Approximate values: calculated results with some random noise added.

For reference, the approximate DFT-r2SCAN charge-state transition level (0/-) referenced to the VBM for a carbon atom occupying an oxygen lattice site complexed with an aluminum atom occupying a gallium lattice site (CO–AlGa) in beta-Ga2O3 (C2/m) is 2.3 eV.
[approximate PBE0] The charge-state transition level (+/2-) referenced to the VBM for a nitrogen atom occupying an oxygen lattice site complexed with a nitrogen atom occupying an oxygen lattice site (NO–NO) in C-type Sc2O3 is 3.80 eV.
Note that the approximate PBE0 charge-state transition level (2-/3-) referenced to the VBM for a lanthanum vacancy complexed with a hafnium atom occupying a lanthanum lattice site (VLa–HfLa) in hexagonal La2O3 is about 5.00 eV.
The value we adopt for the approximate DFT-HSE06 charge-state transition level (3-/4-) referenced to the VBM of a silicon vacancy complexed with an aluminum atom occupying a silicon lattice site (VSi–AlSi) in 4H-SiC (remark: Al_Si–v_Si(-4) may not be converged; Al_Si–v_Si can rearrange into a lower defect) is about 3.1 eV.
If approximate PBE0 is used for interstitial lithium complexed with a germanium atom occupying a silicon lattice site (Li(i)–Ge(Si)) in low quartz (SiO2), the resulting charge-state transition level (+/-) referenced to the VBM is 6.1 eV.
For interstitial beryllium complexed with an iron atom occupying a gallium lattice site (Be(i)–Fe(Ga)) in wurtzite GaN, approximate DFT-r2SCAN gives the charge-state transition level (2+/+) referenced to the VBM as 0.13 eV.
This section concerns a sulfur atom occupying an oxygen lattice site (SO) in bixbyite In2O3 (Ia-3) (remark: the host may rearrange around S_O(+4); S_O(+4) may not be converged), whose charge-state transition level (4+/2+) referenced to the VBM in approximate PBE0 is about 1.22 eV.
Property: charge-state transition level (2+/+) referenced to the VBM; system: an oxygen vacancy complexed with a gallium atom occupying a titanium lattice site (VO–GaTi) in rutile (TiO2) (remark: sensitive to the host's soft mode); approximate DFT-HSE06 value: about 0.58 eV.
When Al on Hf's site next to Sc on Hf's site in HfZrO4 (Pc, an ordered alloy) (remark: the host may rearrange around Al_Hf–Sc_Hf(0)) is treated with approximate PBE0, the charge-state transition level (0/2-) referenced to the VBM is 1.63 eV.
For reference, the approximate DFT-HSE06 charge-state transition level (0/-) referenced to the VBM for B on Si's site next to N on O's site in α-quartz SiO2 (P3221) is 3.6 eV.
